Estimates, from a fitted model

Columns: ML-estimated elastic constant C44 [GPa]; ML-estimated formation enthalpy [eV/atom]
Re3O: 130 -0.35
HoBaI3Br2: 6.8 -2.00
Ce0.82La0.18O1.915: 59 -3.80
IrIn: 70 -0.20
Ag0.92Cu0.08: 50 0.02
Pd0.7Pt0.3: 79 -0.02
CoSn5Ce: 38.4 -0.41
Mn0.98Mg0.01Sr0.0098Ba0.0002CO3: 43.6 -1.87